ML estimates for possibly hypothetical materials (not simulated directly).

| Formula | Symmetry | Method | Remark | Result |
|---|---|---|---|---|
| β-AlIn0.5Ga0.5O3/β-Al1.25In0.25Ga0.5O3, pseudomorphic on β-Al0.25Ga1.75O3(010) | - | an ML model of a dielectric-dependent hybrid+SOC | this method failed a lab check | valence band discontinuity ΔE_v (positive if higher in β-AlIn0.5Ga0.5O3) 0.11 eV |
| KHgInF6 | P-31c | ML-DFT-r2SCAN | - | ε_s 6.16 |
| NbIr on Ge(001) | - | ML-r2SCAN with HSE06 band edges | this method failed a lab check | Schottky barrier height for electrons 0.51 eV |
| Ca2Cu2Te3 | Pmn2_1 | ML-r2SCAN, without spin-orbit coupling, averaged at 300 K, over all directions | - | average hole effective mass 0.56 m_e |